At the ML-r2SCAN level, Tb2Cu3Si (Pmm2, No. 25) shows an unscreened intraband plasma energy of 4.25 eV.